formula  space group  method  plasma frequency [eV]
InSn10Se22  I-4  ML-r2SCAN+rVV10  1.10
tetragonal Ti₄VC₄  I4/m  ML-r²SCAN  3.10
tetragonal BaLa₂RhIn  P4/mmm  ML-r²SCAN  2.91
orthorhombic TiYP  Pnma  ML-r²SCAN  1.78
tetragonal La₁₂ZnGa₃Sn₃Ge  P4/mmm  ML-r²SCAN  1.72
cubic Mg₃Co₄Ge₄  I4̄3m  ML-r²SCAN  2.26
CeFe12B6  R-3m  ML-r²SCAN  2.86
trigonal Mn₂Cr₆Si  P3̄  ML-r²SCAN  1.93